Surrogate-model predictions

According to estimated hybrid DFT (HSE06), the B-Li pair (B_Hf–Li_i) in monoclinic HfO2 (space group No. 14) (remark: shallow levels aren't counted) has a (0/−1) defect level above the top of the valence band of 4.83 eV.
At the surrogate hybrid DFT (HSE06) level, the P-Cl pair (P_Si–Cl_i) in 4H-SiC shows an association energy (> 0 is attractive) for P_Si (q = +1) + Cl_i (q = -1) → (P_Si–Cl_i) (q = 0) of 0.67 eV.